Crystal & Space group & Case & Functional & Result \\
\hline
P6$_{3}$mc GaN(11-20) with a R-3m RbLuSe$_{2}$(0001) overlayer & - & - & ML-r2SCAN+rVV10 with HSE06 band edges & CBO (RbLuSe$_{2}$ relative to GaN) 2.39 eV \\
Ti4VRu3 & Pmmm & - & ML-DFT (r2SCAN) & root-mean-square Fermi velocity 3.69 ×10⁵ m/s \\
Lu$_{2}$Np$_{7}$Rh$_{14}$O$_{45}$ & #2 & at 300 K & ML-DFT (r2SCAN) & lattice component of thermal diffusivity 2.51 mm²/s \\
GdRhSeO$_{6}$ & #4 & - & ML-r2SCAN+U shifted to the HSE06 gap & Abbe number V$_{d}$ 19.7 \\